At the ML-r2SCAN level, monoclinic La2CuS4 [P21/m] shows a rigidity modulus of 35.8 GPa.

According to ML-HSE06, cubic LiYRh4O8 [F-43m] has an ε_∞ of 5.46.

At the ML-r2SCAN+rVV10 level, Fm-3m KCl(100) on Fd-3m ZnGa2O4(111), fit 2 (remark: this method failed a lab check) shows an interfacial work of separation of 1.09 J/m².

According to ML-r2SCAN, monoclinic Mg2HgSe3 [Cc] (temperature: 300) has a r2SCAN-BTE orientationally averaged lattice thermal conductivity at 300 K in the isotopically pure limit of 1.35 W/mK.

At the ML-r2SCAN level, BaSr2Mg [P4mm] shows a rigidity modulus of 8.4 GPa.

At the ML-r2SCAN+rVV10 with HSE06 band edges level, the point defect V_Mn in orthorhombic Sr2MnSb2 [Pnma] (remark: further charges may be stable) shows a (-1/0) acceptor level above the valence band of 0.33 eV.

According to ML-HSE06 + SOC, the AlAs0.6875Sb0.3125/In0.125Ga0.875As heterojunction on In0.25Ga0.75As(001) (remark: this method failed a lab check) has a band offset VBM(AlAs0.6875Sb0.3125) − VBM(In0.125Ga0.875As) of -0.11 eV.

At the ML-r2SCAN level, rhombohedral Th6Mn2Hg4Ir6C3 [R-3m] shows a plasma energy of 2.19 eV.

At the ML-r2SCAN level, triclinic LaSbO4 [P-1] shows a rigidity modulus of 51 GPa.

According to ML-r2SCAN+rVV10, the (110) surface plane of triclinic Be10Te3Se5O2 [P-1] has an ionization potential (IP) of 5.81 eV.

According to ML-r2SCAN+U+rVV10, monoclinic AuF2 [C2/m] (evaluated at temperature T = 300 K) has a lattice thermal conductivity without isotope scattering of 4.3 W/mK.

At the ML model of a dielectric-dependent hybrid + SOC level, the β-Al0.75In0.25GaO3/β-Al1.5In0.5O3 heterojunction on β-Ga2O3(001) (remark: this method failed a lab check) shows a band offset CBM(β-Al1.5In0.5O3) − CBM(β-Al0.75In0.25GaO3) of 0.37 eV.